Machine-learning estimates, not calculations

monoclinic hafnium(IV) oxide in P21/c, No. 14, Mn-Ni pair (Mn_Hf–Ni_i) by surrogate HSE (remark: shallow levels aren't counted) => donor level (+1/0) above Ev 2.3 eV